These calculated values have been blurred a little, so none is exact

A complex of an interstitial N atom and one Fe atom in place of a host Ga atom at nearest-neighbour separation in wurtzite GaN was studied in approximate HSE06, where its binding energy (attraction positive) for Fe_Ga(0) + N_i(-1) → Fe_Ga–N_i(-1) equals 0.94 eV.